Estimated by a model fitted to DFT

With ML-HSE06, we obtain for a nearest-neighbor pair of a Ni interstitial and Ag substituting for Si in silicon a binding energy (positive if they attract) (Ag_Si(0) + Ni_i(0) → Ag_Si–Ni_i(0)) of 0.8 eV.
With ML-predicted HSE06, we obtain for substitutional Nb on the Mg sublattice beside Mn on the Mg site in MgO (Fm-3m) (remark: shallow levels aren't counted) a E(-1/-2) − E_VBM of 6.53 eV.
With ML-HSE06, we obtain for a complex of a P_Y substitution and a Sb_Y substitution in C-type Y2O3 a binding energy for P_Y(0) + Sb_Y(0) → P_Y–Sb_Y(0) of 1.13 eV.
With surrogate HSE06, we obtain for the Na_Al-O_i pair in wurtzite AlN (P63mc) an energy lowering upon pairing, Na_Al(-1) + O_i(0) → Na_Al–O_i(-1) of 1.2 eV.
Calculations on Au on C's site next to vanadium (V, which isn't a vacancy) on Si's site in 4H-SiC (P63mc) with ML-HSE06 hybrid DFT yield a pair binding energy (> 0 is attractive) for Fermi level in the middle of the gap of 1.81 eV.
With ML-HSE06, we obtain for a single Li interstitial next to the Fe interstitial in cubic BN (remark: shallow levels aren't counted) a location of ε(+1/0) above the valence band edge of 4.4 eV.
With ML-HSE06, we obtain for the Mo_Ga-Zn_Ga complex in β-Ga2O3 (remark: shallow levels aren't counted) a 0/-1 level relative to the VBM of 3.6 eV.
Calculations on the nearest-neighbour pair of one Cu atom in place of a host Hf atom and Sr at a site normally held by Hf in o-HfO2 (Pca21) with ML-estimated HSE06 (remark: shallow levels aren't counted) yield a -4/-5 charge-state transition energy above the VBM of 3.34 eV.
Calculations on Li on Ga's site next to Se on N's site in alpha-GaN with ML-predicted HSE06 yield a binding energy (Fermi level at mid-gap) of 1.75 eV.
With estimated HSE06, we obtain for Y on Al's site next to interstitial H in θ-Al2O3 a binding energy (positive if they attract) (between neutral defects) of 0.15 eV.
With ML-predicted HSE06, we obtain for Nb on Zr's site next to interstitial Cr in monoclinic ZrO2 a defect-pair binding energy for Nb_Zr(+1) + Cr_i(+3) → Nb_Zr–Cr_i(+4) of -0.41 eV.
With estimated HSE06, we obtain for Re on Zr's site next to interstitial O in Hf0.5Zr0.5O2 in hafnia's polar orthorhombic form, with Hf and Zr in alternate (001) planes a complex binding energy for total charge -2 of 0.18 eV.
With estimated HSE06, we obtain for the Fe_Ga-N_i complex in CuAu-type InGaAs2 (an ordered alloy) (remark: shallow levels aren't counted) a E(0/-1) − E_VBM of 0.62 eV.
With ML-estimated HSE06, we obtain for a beryllium atom occupying a silicon site next to fluorine on the oxygen site in α-quartz SiO2 an energy gain upon Be_Si(-2) + F_O(+1) → Be_Si–F_O(-1) of 4.44 eV.
With ML-estimated HSE06, we obtain for Al on Ge's site next to C on O's site in rutile GeO2 a binding energy (positive if they attract) (Al_Ge(-1) + C_O(+2) → Al_Ge–C_O(+1)) of 0.97 eV.
With estimated HSE06, we obtain for the As_Ca-Cu_i pair in fluorite CaF2 (remark: shallow levels aren't counted) an energy of the -2/-3 transition below the conduction band bottom of 0.74 eV.
With ML-estimated r2SCAN, we obtain for the interstitial Hf atom in charge state 0 in YOF (R-3m) (rhombohedral) a migration barrier of 1.68 eV.
With ML-predicted HSE06, we obtain for the Mo_Ga-Si_Ga complex in zinc-blende GaAs an energy gain upon Mo_Ga(-1) + Si_Ga(+1) → Mo_Ga–Si_Ga(0) of 0.35 eV.
Calculations on Si in interstitial configuration in charge state 0 in zinc-blende ZnS with ML-estimated r2SCAN yield a migration enthalpy of 0.81 eV.
Calculations on Ag on La's site next to Sc on La's site in hexagonal La2O3 (P-3m1) with surrogate HSE06 yield a binding energy associated with Ag_La(-2) + Sc_La(-1) → Ag_La–Sc_La(-3) of 0.03 eV.
With surrogate HSE06, we obtain for La substituting for Si next to substitutional P on the Si sublattice in beta-Si3N4 (P63/m) a binding energy (positive if they attract) (La_Si(+1) + P_Si(+1) → La_Si–P_Si(+2)) of 0.2 eV.
Calculations on Zn(C) diffusing via V(C) [+2] in C (Fd-3m) (diamond-cubic) with ML-predicted HSE06 yield an activation energy for migration of 7.34 eV.